{"compound": "In4Hg4P4SeO3", "space_group": "No. 12", "system": "neutral missing Se atom (v_Se), Se-rich", "method": "ML-DFT-r2SCAN", "defect formation energy [eV]": 1.70}
{"compound": "LiV4O10", "space_group": "No. 1", "system": "Li and V on each other's sites, charge: 0", "method": "ML-r2SCAN+U", "energy to exchange two nearby atoms [eV]": 1.30}
{"compound": "In5As3S3", "space_group": "No. 25", "system": "missing S atom (v_S)", "method": "ML-DFT-HSE06", "remark": "further charges may be stable", "transition level above valence band (0/-1) [eV]": 1.21}
{"compound": "Ca2InIrO6", "space_group": "No. 225", "method": "ML-DFT-r2SCAN", "energy of formation [eV per atom]": -2.00}
{"compound": "amorphous Se43La30Mg27 oxide", "method": "an ML model of a learned potential", "density [g/cm³]": 4.51}
{"compound": "ZrSiS contact to 1L PtTe2", "method": "ML-r2SCAN+rVV10", "unrelaxed work of separation [J/m²]": 0.33}
{"compound": "Ti6Mn4Sn3Bi3", "space_group": "No. 8", "method": "ML-DFT-r2SCAN", "energy of formation [eV per atom]": -0.20}
{"compound": "CsNaLiSb", "space_group": "No. 166", "method": "ML-r2SCAN+rVV10", "static permittivity": 11.3}
{"compound": "InP/AlxGa1−xP (x = 0.0625) interface on GaP0.9375Sb0.0625(001)", "method": "ML-HSE06 with spin–orbit coupling", "remark": "this method failed a lab check", "hole barrier from the first layer into the second [eV]": 0.36}
{"compound": "Li6V2CdNiF16", "space_group": "No. 14", "method": "ML-DFT-r2SCAN", "hole mass [m_e]": 39}
{"compound": "(110) B3 BeTe surface", "system": "from the bulk band edges", "method": "ML-DFT-HSE06", "ionization potential [eV]": 5.67}
{"compound": "HfSi7O16", "space_group": "No. 71", "method": "ML-DFT-r2SCAN", "mean lattice thermal conductivity with one isotope of each element at 300 K by the Boltzmann equation in r2SCAN [W/(m K)]": 28.0}
{"compound": "Rb4Mg3Cl10", "space_group": "No. 139", "method": "ML-r2SCAN+U+rVV10", "hole mass [m_e]": 4.1}
{"compound": "PbCr2TeO8", "space_group": "No. 1", "method": "ML-r2SCAN+U", "estimated band gap [eV]": 1.23}
{"compound": "LiAl5S8", "space_group": "F-43m", "system": "(331) surface", "method": "ML-DFT-r2SCAN", "surface energy [J/m²]": 0.57}
{"compound": "non-crystalline (ZrO2)0.89(CaO)0.11", "method": "ML-r2SCAN with HSE06's shift", "remark": "a learned potential made the glass; this method failed a lab check", "estimated Tauc gap [eV]": 5.13}
{"compound": "Si0.625Ge0.3125Sn0.0625/CdS0.1875Se0.8125 on Zn0.03Cd0.97S(110)", "method": "ML-HSE06 with spin–orbit coupling", "remark": "this method failed a lab check", "electron barrier from the first layer into the second [eV]": -0.12}
{"compound": "Ni3Si", "space_group": "No. 123", "method": "ML-DFT-r2SCAN", "energy of formation [eV per atom]": -0.41}
{"compound": "LiGeSbF6", "space_group": "No. 143", "method": "ML-DFT-HSE06", "estimated band gap [eV]": 5.60}
{"compound": "non-crystalline (ZnO)0.788(SiO2)0.176(P2O5)0.036", "method": "ML-r2SCAN+rVV10", "remark": "a learned potential made the glass", "density [g/cm³]": 4.61}
{"compound": "amorphous As11S45Se44", "method": "ML-r2SCAN+D3", "remark": "a learned potential made the glass", "estimated gap without tail states [eV]": 1.89}
{"compound": "Zr3C2Bi2", "space_group": "No. 164", "method": "ML-DFT-r2SCAN", "shear modulus [GPa]": 29.9}
{"compound": "ZrCuMg3", "space_group": "No. 11", "method": "ML-DFT-r2SCAN", "shear modulus [GPa]": 28.9}
{"compound": "Bi3Sb3IrI10", "space_group": "P-31m", "method": "ML-r2SCAN+rVV10", "hole mass [m_e]": 1.40}